Estimated by a model fitted to DFT

formula; theory; remark; result
Ir(001) deposited on anatase-type TiO₂(001); ML-predicted r2SCAN+rVV10; this method failed a lab check: a work of adhesion's change between two substrates; interfacial cleavage energy 1.8 J m-2
cubic Pd₃Sn(111) with a tetragonal Pt₃Ge(101) overlayer; ML-predicted r2SCAN+rVV10; -; work of separation (WoS) 3.2 J m-2
monoclinic Ga₂O₃(100) with a tetragonal CdGeAs₂(101) overlayer; ML-predicted r2SCAN+rVV10; -; work of separation (WoS) 0.4 J m-2
CuAu-type NbIr(101) with a hexagonal Ru₇B₃(101̄0) overlayer; ML-predicted r2SCAN+rVV10; -; work of separation (WoS) 4.9 J m-2
P21/m Pt6Si5(001) on Fm-3m NaCl(110); ML-predicted r2SCAN+rVV10; this method failed a lab check: work of separation; work of separation (WoS) 0.5 J m-2
Fm-3m Al(111) on P4/mmm NbIr(101); ML-predicted r2SCAN+rVV10; -; work of separation (WoS) 4.2 J m-2
hexagonal Dy(0001) with a D8m W₅Si₃(110) overlayer; ML-predicted r2SCAN+rVV10; -; work of separation (WoS) 3.7 J m-2
orthorhombic Nb₂B₃(010) with a cubic HfN(100) overlayer; ML-predicted r2SCAN+rVV10; -; work of separation (WoS) 5.3 J m-2
orthorhombic Cr₃C₂(100) with a body-centered cubic Na(110) overlayer; ML-predicted r2SCAN+rVV10; -; work of separation (WoS) 1.4 J m-2
I4/mmm ZrH2(112) on Fd-3m ZnCr2O4(110); ML-predicted r2SCAN+rVV10; this method failed a lab check: work of separation; work of separation (WoS) 2.4 J m-2
P21/m Ir4Si5(10-1) on P63/mmc Li3P(0001); ML-predicted r2SCAN+rVV10; this method failed a lab check: work of separation; work of separation (WoS) 1.4 J m-2
cubic Ca(111) with a face-centered cubic Pt(110) overlayer; ML-predicted r2SCAN+rVV10; -; work of separation (WoS) 4.2 J m-2